Estimates, from a fitted model

# ML-estimated fusion temperature [kelvins]; ML-estimated Debye temperature Θ_D [K]; ML-estimated bulk modulus B [GPa]
KBi(TaO3)2, 1769 380 171
Cu3Gd, 1170 236 83
BaLa₂Te₃.₂Se₀.₈, 1687 181 41.5
Tb₂₆Cu₈Sn₉, 1429 233 62
ScBr₃, 1009 165 15.5
Mg₂Ga₂FeGeS₈, 1276 322 51
LuBr3, 1227 136 17.7
HoSc₂, 1642 255 50
Rb₃GdBr₆, 977 132 14.7
SmH, 1406 284 58
TiNi₂, 1535 440 184
Bi₂GeS₅, 1048 214 35.4
V₃Bi₂S₂, 1286 211 71
Ga₃SiS₂, 1057 304 51
BaTi₂Ga₂O₈ [P2₁/c], 1635 377 79
Cs₀.₇₁K₁.₂₉ [Im3̄m], 349 61.6 2.64
Ti₄Fe₂O₁₁, 1817 619 180
NiZr₂O₅, 2262 524 174
K₂SrGeS₄ [R3c], 1262 236 25.6
BaTlPSe₃, 990 151 25.4
IF, 352 138 11.7
CsK₆Nd₂GeI₁₅, 792 116 11.6
BaPt₂Ga₂, 1407 193 83
CdSb4S7, 886 210 31.1
Cs2RuBr6, 785 110 11.6
Cs₂AgBr₃, 706 114 14.5
Cu12Mo, 1223 328 144
Zr₃Pt₄ [R3̄], 1896 217 185
ScNi₂F₇, 1421 460 80
EuBr₃, 879 149 23.8
Sm₂S₅O₃F₈, 569 213 22.3
YSb2, 1484 237 60